# ML estimates for possibly hypothetical materials (not first-principles results)

RuAl(110) on top of LiF(110) (rock salt structure)
functional: ML-r²SCAN+rVV10
remark: this method failed a lab check
work of separation: 0.6 J/m²

Ba2GaO3 (space group P21), (101) surface
functional: ML-DFT (r2SCAN)
surface energy: 0.6 J/m2